AgZr2B3 in P-3m1
functional: ML-r²SCAN
plasma frequency: 3.15 eV

TaHfBa2O6 in Fm-3m
functional: ML-r2SCAN, from the Fermi surface
mean plasma frequency: 3.68 eV

Ir11Ni6La5 in Cmmm
functional: ML-r²SCAN
plasma frequency: 2.77 eV

Zn3Cr2Ni in P4/mmm
functional: ML-r²SCAN
plasma frequency: 3.47 eV

Rh2LaZn3 in P4/mmm
functional: ML-r²SCAN
plasma frequency: 3.96 eV

PtMgPr in P-62m
functional: ML-r²SCAN
plasma frequency: 3.33 eV

Zn7CuLa2 in P-4m2
functional: ML-r²SCAN
plasma frequency: 4.41 eV

RhY8 in I4/mmm
functional: ML-r²SCAN
plasma frequency: 2.02 eV

Rh3Ba2Ge in Pmm2
functional: ML-r²SCAN
plasma frequency: 3.05 eV

PtIrFeNb in I-4m2
functional: ML-r²SCAN
plasma frequency: 5.16 eV

Ba4Ag2Mg5 in P2/m
functional: ML-r²SCAN
plasma frequency: 2.95 eV

La4SiPTe2 in P2/m
functional: ML-r2SCAN+rVV10
plasma frequency: 3.02 eV